Surrogate-model predictions for possibly hypothetical materials.

monoclinic Th6GeTe5 [C2/m, monoclinic] by ML-r2SCAN+rVV10 (remark: probably metallic, and in good metals electrons carry most of the heat) → minimum lattice thermal conductivity 0.415 W/(m K)
orthorhombic Ti3Rh5 [Amm2, orthorhombic] by ML-r2SCAN (remark: probably metallic, and in good metals electrons carry most of the heat) → minimum lattice thermal conductivity 1.12 W/(m K)